Crystal; Symmetry; Theory; Remark; Result
orthorhombic Re₄AlB₃; Pmmm, #47; ML-r2SCAN; -; ωp,min 3.16 eV
orthorhombic TaNi₃P₂Se₁₅; Cmcm, #63; ML-r²SCAN+rVV10; -; Debye temperature from the mean phonon frequency 343 K
orthorhombic Ti₃CN₂; Immm, #71; ML-r2SCAN; -; imaginary part of the interband dielectric function at 0.75 eV 13.6
Y₃Ge₅(011)/Cu₂CdGeSe₄(001) contact; -; ML-r²SCAN+rVV10 with HSE06 band edges; this method failed a lab check; p-type Schottky barrier height 0.65 eV